Machine-learning estimates (not simulated directly)

Calculations on Al and Ca on each other's sites in Ca3Al4O9 (P-1) (charge: 0) with ML-r²SCAN yield an antisite pair formation energy (nearby sites) of 2.54 eV.
Calculations on the Pb–Cu antisite pair in trigonal Cu<sub>2</sub>PbSiSe<sub>4</sub> (P3<sub>1</sub>21) (charge: 0) with ML-r2SCAN+rVV10 yield an antisite pair formation energy (nearby sites) of 1.49 eV.
With ML-r²SCAN, we obtain for Pt and Hg on each other's sites in Ni2Pt3Hg2 (Cmmm) (charge: 0) an antisite pair formation energy (nearby sites) of 0.32 eV.
With ML-r²SCAN, we obtain for Sr and Si on each other's sites in SrMg2AuSi (I4mm) (charge: 0) an antisite pair formation energy (nearby sites) of 4.14 eV.
With ML-r²SCAN, we obtain for the Mo–Si antisite pair in monoclinic Mo<sub>2</sub>SiO<sub>6</sub> (P2<sub>1</sub>/c) (charge: 0) an antisite pair formation energy (nearby sites) of 1.35 eV.
With ML-r²SCAN, we obtain for Cu and Pu on each other's sites in Cu6PuWSe8 (P-1) (charge: 0) an antisite pair formation energy (nearby sites) of 1.62 eV.
Calculations on the Ge–Ru antisite pair in monoclinic Ba<sub>4</sub>Al<sub>6</sub>Ge<sub>3</sub>Ru<sub>3</sub> (P2/m) (charge: 0) with ML-r²SCAN yield an antisite pair formation energy (nearby sites) of 1.16 eV.
Calculations on the Mn–Se antisite pair in monoclinic MnCrO<sub>6</sub>Se (P2<sub>1</sub>) (charge: 0) with ML-r2SCAN+U yield an antisite pair formation energy (nearby sites) of 1.94 eV.